Neither calculated nor measured, every value below is a machine-learned model's estimate of what the named method would find. Some random noise has been added.

Density functional theory with estimated DFT-r2SCAN puts the segregation energy (dopant energy at the best interface site minus that inside the semiconductor) for CuTe (relaxed from COD 1526237) on Si(110) with interstitial Pt at the interface (remark: an idealized interface) at about -1.8 eV.
The estimated DFT-HSE06 data give the full dissociation energy (cost of separating the cluster into a vacancy and individual dopants, all neutral) for the vacancy-centred InBi2V cluster in silicon as about 5.2 eV.
We consider Ta at an interstitial site at the buried interface of a-Zn0.7Zr0.3O1.3-covered Si(001) (remark: an idealized interface; a learned potential made the glass), for which the estimated DFT-r2SCAN segregation energy (negative when the best interface site is more stable than a site inside the semiconductor) is -1.0 eV.
The binding energy (positive if they attract) (between neutral defects) obtained with estimated DFT-HSE06 for the (Pd_Ge–Al_Ge) defect complex in α-Ge is about 0.4 eV.
Next is the Ir(111)/Al2O3(01-12) (corundum structure) boundary decorated with a sheet density of 6.2e14 Mg atoms per cm² (remark: not checked against measurements), where estimated DFT-r2SCAN puts the relaxed film-substrate work of separation at 1.44 J/m^2.
The estimated DFT-r2SCAN functional places the relaxed work of separation for the Ag(001)/ZrO2(101) (tetragonal zirconia structure) stack with a sheet density of 2.9e14 B atoms per cm² between the layers (remark: not checked against measurements) at 0.6 J/m^2.
Modelling an overlayer of Ag(111) on TaN(10-11) (ε-TaN structure) with B at a dose of 1.4e15 cm^-2 at the buried interface (remark: not checked against measurements) with estimated DFT-r2SCAN, one finds that the work of separation (relaxed, with the impurity staying on whichever surface gives the lower energy) is 0.84 J/m^2.
The interfacial work of separation (both surfaces relaxed, impurity retained by the one that binds it more strongly) obtained with estimated r²SCAN+rVV10 for the interface between Ca(111) and TiSi(210) (FeB type) containing B at an areal density of 13.1 nm^-2 (remark: this method has passed no lab check, and failed one on pairs that react) is 2.4 J/m^2.
As for the H_Si–Cd_Ge center in zincblende SiGe (F-43m, ordered alloy structure), the Eb (positive if bound) for neutral defects with estimated DFT-HSE06 comes out at about 2.1 eV.
Q: What is the estimated DFT-HSE06 complex binding energy (neutral pair from neutral constituents, isolated defects minus complex) for a pair made of titanium at an interstitial site and a substitutional platinum atom in diamond cubic Si (Fd-3m)? A: 2.0 eV.
Estimated DFT-HSE06 | the magnesium–zinc complex (Mg_Ge–Zn_Ge) in zinc-blende SiGe (long-range-ordered alloy) | binding energy Eb (neutral defects, positive if bound) | 0.6 eV
Turning to Br on O's site next to Ca on La's site in hexagonal La2O3 (P-3m1), the estimated DFT-HSE06 binding energy (positive if they attract) (between neutral defects) amounts to 4.8 eV.
What does estimated r²SCAN+rVV10 give for the work of separation (relaxed separated slabs minus the joined interface, per unit area, with the impurity on its preferred side) of the Ga(010)/TaB(111) (CrB type) stack with 1.2e15 atoms/cm² of F between the layers (remark: this method has passed no lab check, and failed one on pairs that react)? 1.3 J/m^2.
Here the segregation energy (energy change on moving the dopant from inside the semiconductor to its most stable interface site) for the C-on-Ge substitution where Zr (hcp) meets Ge(001) (remark: an idealized interface) is given by estimated DFT-r2SCAN as about -1.81 eV.
According to estimated DFT-r2SCAN, the energy of segregation (dopant at the optimal interface site minus dopant in the semiconductor) for substitutional Zn placed at the RhGe-on-Ge(001) interface (remark: an idealized interface) equals -1.23 eV.
The short answer is that the estimated DFT-r2SCAN relaxed adhesion energy (work per area to split the interface, minimized over which surface keeps the impurity) for a layer of Ag(111) on a substrate of Ru-terminated RuSi(111) (caesium chloride type) with C impurities at 3.4e14 cm⁻² sandwiched between them (remark: not checked against measurements) is about 1.82 J/m^2.
Using estimated DFT-r2SCAN, we find that the interface segregation energy for one Ag atom in an interstitial position at the Si(110) face beneath a layer of Pb (remark: an idealized interface) is -2.6 eV.
With exchange and correlation described by estimated r²SCAN+rVV10, the relaxed work of separation (cost per unit area of detaching the film, with the impurity on the more favourable face) for Ti(0001) in contact with SnO2(110) (rutile type) across an interface containing 4.7e14 atoms/cm² of Si (remark: this method failed a lab check: a work of adhesion's change between two substrates) is about 4.6 J/m^2.
